Estimates for ideal, clean interfaces

At the ML-predicted r2SCAN+rVV10 level, P4/mmm CoPt(100) on Im-3m Fe(110) shows a work of separation of 4.39 J m-2.